Machine-learning estimates, not calculations

monoclinic ZrO2, As_O-N_O complex / ML-HSE06 (remark: shallow levels aren't counted) / ε(+6/+4) above the valence band maximum: 1.29 eV
quartz-type GeO2, Te on O's site next to interstitial Ge / ML-estimated HSE06 (remark: shallow levels aren't counted) / E(+5/+4) − E_VBM: 0.02 eV
diamond cubic Si (space group Fd-3m), interstitial F next to interstitial Fe / estimated HSE06 (remark: shallow levels aren't counted) / +1/0 ionization level above the VBM: 0.33 eV
bixbyite In2O3 (space group Ia-3), nearest-neighbor pair of Li substituting for In and a Li_In substitution / ML-predicted HSE06 (remark: shallow levels aren't counted) / energy of the -2/-3 transition above the valence band top: 2.05 eV
monoclinic HfO2, Y at a site normally held by Hf and the Co_i defect on neighbouring sites / estimated HSE06 (remark: shallow levels aren't counted) / location of ε(0/-1) above the valence band edge: 4.3 eV
4H-SiC, Pt_C-V_C complex / ML-HSE06 (remark: shallow levels aren't counted) / -1/-2 thermodynamic level (from VBM): 2.76 eV
wurtzite AlN (space group P63mc), Te_N substitution beside La substituting for Al / ML-predicted HSE06 (remark: shallow levels aren't counted) / ε(+3/+2) above the valence band maximum: 0.65 eV
β-Ga2O3, Ge on the Ga site paired with a P_O substitution / estimated HSE06 (remark: shallow levels aren't counted) / +4/+2 level relative to the VBM: 1.38 eV
wurtzite GaN, substitutional B on the Ga sublattice next to Nb substituting for Ga / ML-HSE06 (remark: shallow levels aren't counted) / ε(+1/0) above the valence band maximum: 2.65 eV
HfZrO4 (space group Pc), I on O's site next to Mn on Hf's site, an ordered alloy / estimated HSE06 (remark: shallow levels aren't counted) / +4/+3 charge-state transition energy above the VBM: 0.75 eV
HfSiO4 (space group I41/amd), substitutional germanium on the hafnium sublattice next to a zirconium atom occupying a hafnium site / surrogate HSE06 (remark: shallow levels aren't counted) / thermodynamic +1/0 level above the valence band: 0.33 eV
zircon-type ZrSiO4, tantalum in place of one silicon atom beside a carbon atom occupying a zirconium site / ML-predicted HSE06 (remark: shallow levels aren't counted) / +1/-1 thermodynamic level (from VBM): 4.2 eV
θ-Al2O3, Cu_i interstitial beside a Mg_Al substitution / ML-predicted HSE06 (remark: shallow levels aren't counted) / transition level for +2/+1 relative to the VBM: 0.76 eV
cubic BN, nearest-neighbor pair of lithium substituting for boron and carbon on the nitrogen site / ML-estimated HSE06 (remark: shallow levels aren't counted) / position of the +1/0 level above the VBM: 1.06 eV